Th4FeCu15Rh [P-62m] | ML-r2SCAN | cohesive energy: 4.6 eV/atom
Mg$_3$Sr$_3$Y$_2$ [No. 71] | ML-r2SCAN | cohesive energy: 2.3 eV/atom
Al$_2$Mg$_4$La [No. 136] | ML-r2SCAN | cohesive energy: 2.7 eV/atom
Al$_2$Zn$_3$As$_2$Te$_3$ [No. 5] | ML-r2SCAN+rVV10 | cohesive energy: 3.1 eV/atom
Ni$_3$SiO$_5$ [No. 11] | ML-r2SCAN | cohesive energy: 5.4 eV/atom
scandium dihydrogen phosphate (Sc(H$_2$PO$_4$)$_3$) [No. 161] | ML-r2SCAN | cohesive energy: 4.9 eV/atom
Ga$_2$PtPdBa [No. 129] | ML-r2SCAN | cohesive energy: 4.3 eV/atom
PbY$_{10}$S$_{21}$ [No. 120] | ML-r2SCAN+rVV10 | cohesive energy: 5.4 eV/atom
Al$_2$HgSe$_4$ [No. 164] | ML-r2SCAN+rVV10 | cohesive energy: 3.4 eV/atom
Sc2TiV2N4 [R-3m] | ML-r2SCAN | cohesive energy: 6.3 eV/atom
FePd$_3$Sb$_2$ [No. 63] | ML-r2SCAN | cohesive energy: 4.0 eV/atom
Cu$_2$CdSrSb$_2$ [No. 164] | ML-r2SCAN | cohesive energy: 3.0 eV/atom
ordered Ti$_{0.5}$Zr$_{0.5}$Zn [No. 123] | ML-r2SCAN | cohesive energy: 3.6 eV/atom
Ho2Cu4As5 [I4/mmm] | ML-r2SCAN | cohesive energy: 4.1 eV/atom
AlMgON [No. 123] | ML-r2SCAN | cohesive energy: 5.3 eV/atom
Pd3PtAl3Si [R3] | ML-r2SCAN | cohesive energy: 5.1 eV/atom
PdCr$_2$As$_2$ [No. 63] | ML-r2SCAN+rVV10 | cohesive energy: 3.9 eV/atom
GePd$_4$Se [No. 227] | ML-r2SCAN | cohesive energy: 4.1 eV/atom
K2Pt(OH)6 [P-3] | ML-r2SCAN+rVV10 | cohesive energy: 3.9 eV/atom
Pd$_2$Mn$_8$Mg$_2$Ca$_4$N$_3$ [No. 25] | ML-r2SCAN | cohesive energy: 3.7 eV/atom
VAl$_4$Ca$_5$ [No. 123] | ML-r2SCAN | cohesive energy: 3.1 eV/atom
C$_7$H$_7$Br$_2$MgSrO [No. 2] | ML-r2SCAN+rVV10 | cohesive energy: 4.8 eV/atom
AgErNpS4 [P1] | ML-r2SCAN | cohesive energy: 5.0 eV/atom
Ga$_3$PdScTi$_2$Ge$_2$ [No. 38] | ML-r2SCAN | cohesive energy: 4.3 eV/atom
Rh$_5$Fe$_2$Ti [No. 55] | ML-r2SCAN | cohesive energy: 5.5 eV/atom
Ge(OH)Br [P-1] | ML-r2SCAN+rVV10 | cohesive energy: 3.6 eV/atom
In$_{12}$LiLa$_3$ [No. 123] | ML-r2SCAN | cohesive energy: 3.1 eV/atom
WNb$_9$ [No. 11] | ML-r2SCAN | cohesive energy: 6.6 eV/atom
Ba2YGaS5 [Cmc21] | ML-r2SCAN | cohesive energy: 4.9 eV/atom
C$_8$H$_2$Cl$_2$O$_4$Zn [No. 14] | ML-r2SCAN+rVV10 | cohesive energy: 5.4 eV/atom
Ag$_3$In$_{11}$Ge$_3$As$_4$Se$_{18}$ [No. 15] | ML-r2SCAN | cohesive energy: 3.2 eV/atom
Li3V4B10F2 [R-3m] | ML-r2SCAN | cohesive energy: 5.7 eV/atom